Surrogate-model predictions (not simulated directly):

With ML-r²SCAN+rVV10, we obtain for CdZn2S3 in #1 (at T = 300 K) a heat capacity weighted anharmonic linewidth percent of frequency of 1.37.